Machine-learning estimates, not calculations

ML-estimated r2SCAN gives antimony hopping between interstitial positions in diamond-cubic silicon (Fd-3m, no. 227) (q=+3) a migration barrier of 1.59 eV. estimated HSE06 gives a manganese atom occupying a hafnium lattice site complexed with a silicon atom occupying a hafnium lattice site (Mn_Hf–Si_Hf) in polar orthorhombic hafnium oxide (Pca2_1, no. 29) an E_b (neutral defects, positive = bound) of 0.34 eV.